Machine-learning estimates, not calculations

{"formula": "tetragonal TlInTe2(110)/tetragonal Na2HgO2(110) stack", "xc": "ML-predicted r2SCAN+rVV10", "interface separation energy [J/m^2]": 0.4}
{"formula": "rhombohedral Ni3C(01-12)/hexagonal BaNiO3(11-20) stack", "xc": "ML-predicted r2SCAN+rVV10", "remark": "this method failed a lab check: work of separation", "interface separation energy [J/m^2]": 1.9}
{"formula": "α2-Ti3Al(20-21)/tetragonal FePt(001) stack", "xc": "ML-predicted r2SCAN+rVV10", "interface separation energy [J/m^2]": 5.7}
{"formula": "hexagonal Hf5Ge3(0001)/rhombohedral NaLuS2(0001) stack", "xc": "ML-predicted r2SCAN+rVV10", "remark": "this method failed a lab check: work of separation", "interface separation energy [J/m^2]": 1.3}
{"formula": "orthorhombic MgGeN2(010)/α-CdP2(110) stack", "xc": "ML-predicted r2SCAN+rVV10", "interface separation energy [J/m^2]": 0.8}
{"formula": "bcc Ta(110)/rhombohedral NaYS2(0001) stack", "xc": "ML-predicted r2SCAN+rVV10", "remark": "this method failed a lab check: work of separation", "interface separation energy [J/m^2]": 0.3}
{"formula": "tetragonal LaCuOS(001)/cubic ZnGa2O4(100) stack", "xc": "ML-predicted r2SCAN+rVV10", "interface separation energy [J/m^2]": 1.5}
{"formula": "hexagonal MoN(10-10)/tetragonal Zr3Si(100) stack", "xc": "ML-predicted r2SCAN+rVV10", "interface separation energy [J/m^2]": 4}